Task: estimate the ML-r²SCAN result for the (11-20) hexagonal silver copper iron oxide AgCuFe2O4 surface (P-6m2, #187).
Answer: r²SCAN adsorption energy of H2O -0.9 eV

Q: What does ML-r2SCAN with HSE06 band edges give for Zr3Au on top of CdSe (10-10) (remark: this method failed a lab check)?
A: The electron barrier height is -0.3 eV.

Q: What does ML-r²SCAN give for amorphous Mg44W33P23 oxynitride with 41% N (remark: a learned potential made the glass)?
A: The dielectric constant κ (static) is 11.

Q: What does ML-r2SCAN with HSE06 band edges give for an oxygen monovacancy in hexagonal nickel tantalum oxide Ni4Ta2O9 (P63/m, #176) (defect formation energy minimized over growth conditions) (remark: further charges may be stable)?
A: The midgap formation energy is 1.9 eV.

Task: estimate the ML-r2SCAN+rVV10 result for hexagonal GeAsO2 (P63/mmc, #194).
Answer: Drude plasma frequency 5.5 eV

Q: What does ML-r²SCAN give for the (10-1) monoclinic Sr3Sb4As6 surface (P21/m, #11) (from the bulk band edges)?
A: The VBM depth below vacuum is 3.7 eV.

Task: estimate the ML-r²SCAN result for rhombohedral lanthanum zirconium fluoride LaZr3F15 (R3m, #160).
Answer: shear modulus μ 36 GPa

Task: estimate the ML-r2SCAN, quasi-harmonic to first order result for orthorhombic copper aluminum tin selenide CuAlSnSe4 (Ama2, #40).
Answer: mean linear thermal expansion coefficient at 300 K from r2SCAN 10 ppm/K

Task: estimate the ML-r²SCAN result for monoclinic barium lanthanum iridium oxide Ba3LaIrO6 (P21, #4).
Answer: low-frequency dielectric constant 18

Q: What does ML-r²SCAN give for the (20-21) hexagonal intermetallic BaIn2Al3 surface (P6/mmm, #191)?
A: The vacuum work function is 3.5 eV.

Task: estimate the ML-r2SCAN+U result for the (10-1) triclinic ZnMnB2S5 surface (P-1, #2).
Answer: specific surface energy 0.3 J/m2

Q: What does ML-r2SCAN with hybrid band edges give for amorphous Ta0.7Zr0.3O2.35/4H-SiC (remark: a learned potential made the glass; this method failed a lab check)?
A: The conduction band offset Ec(Ta0.7Zr0.3O2.35) − Ec(4H-SiC) is 0.3 eV.

Q: What does ML-r²SCAN give for amorphous SiO2/HfO2 with a mixed-oxide dipole layer (50% Ga, 50% Pa) (remark: a learned potential made the glass; this method failed a lab check; the HfO2 is largely crystalline)?
A: The ΔVth is -0.03 V.

Task: estimate the ML-r2SCAN+rVV10 result for the (100) triclinic Sb2SiS5 surface (P-1, #2).
Answer: VBM depth below vacuum 6.1 eV

Task: estimate the ML-r2SCAN+rVV10 result for the (101) surface of Cu4TiS4 (I-42m) (from the bulk band edges).
Answer: VBM depth below vacuum 5.3 eV

Q: What does ML-r²SCAN give for the interchange of one Ca atom and one K atom in monoclinic K2CaTa2B2O10 (P2, #3) (charge: 0)?
A: The formation energy of a close antisite pair is 0.6 eV.